amorphous Ga–Mg–O–N (36.6 at.% Ga, 8.6 at.% Mg, 37.2 at.% O and 17.5 at.% N)
functional: ML-DFT (r2SCAN)
remark: a learned potential made the glass
formation energy E_f: -1.79 eV per atom